Approximate values from a learned model for known or invented materials (not first-principles results).

Calculations on a S_i center in monoclinic MgZrS3 in P2_1/m, no. 11 with ML-HSE (remark: further charges may be stable) yield a trap level E_t − E_v (+/0) of 0.55 eV. Calculations on monoclinic AgCu4(PO4)3 in C2/c, no. 15 with ML-r²SCAN yield an electronic contribution to the dielectric constant from r2SCAN of 3.99.